Output of a DFT surrogate for known or invented materials (not first-principles results).

ML-r2SCAN meta-GGA run on CaGe5 (P6/mmm, #191), neutral Ca vacancy (VCa), Ca-rich finished: formation energy E_f = 2.28 eV
ML-r2SCAN meta-GGA run on Ag2HgSnF8 (P2/m, #10) finished: average electron effective mass = 0.56 m_0
ML-r2SCAN meta-GGA run on YAl3N4 (P-43m, #215) finished: predicted E_gap = 3.00 eV
ML-r2SCAN meta-GGA run on BaHfMgSnBi4O12 (P-1, #2), temperature: 300 finished: lattice contribution to the thermal conductivity at room temperature (directional average, single isotope per element, r2SCAN + BTE) = 1.59 W m-1 K-1